Neural-network predictions (not simulated directly).

Compound; Symmetry; Method; Remark; Result
amorphous Sb10Te75Se15; -; an ML model of a learned potential; -; volumetric mass density 5.8 g cm⁻³
LuAuNpSe3; Cmcm; ML-r²SCAN+rVV10; -; effective mass of electrons 1.6 m₀
amorphous Ga17Ge5As10Te68; -; ML-r²SCAN+rVV10; a learned potential made the glass; modulus of elasticity in tension 22 GPa
amorphous Nb0.9Fe0.1O2.4 on monolayer MoSe2; -; ML-r²SCAN with hybrid band edges; "a learned potential made the glass; this method failed a lab check"; conduction band discontinuity (barrier for electrons) -0.1 eV